# Surrogate-model predictions for materials that may not exist (not calculations)

According to ML-DFT-r2SCAN, UC3B (space group #221) has a reflectivity at 450 nm of 38.3 %.
At the ML-DFT-r2SCAN level, RhPd2V2 (space group #127) shows a reflectivity at 450 nm of 62.1 %.
At the ML-DFT-r2SCAN level, Al9PdSr (space group #194) shows a reflectivity at 450 nm of 71.5 %.
According to ML-DFT-r2SCAN, Mg2AgS4 (space group #227) has a reflectivity at 450 nm of 10.2 %.
According to ML-r2SCAN+rVV10, Sb9As7P (space group #166) has a reflectivity at 450 nm of 79.8 %.
According to ML-DFT-r2SCAN, Ca2Rh3Si (space group R-3m) has a reflectivity at 450 nm of 55.9 %.
According to ML-DFT-r2SCAN, Ir4PdMn3 (space group #47) has a reflectivity at 450 nm of 65.8 %.
According to ML-DFT-r2SCAN, SnCu2Hf2 (space group #61) has a reflectivity at 450 nm of 48.3 %.